## Cu10Si7Sn5Ge6Te14 (Pmm2)
ML-r2SCAN+rVV10 results
Debye temperature θD: 271 K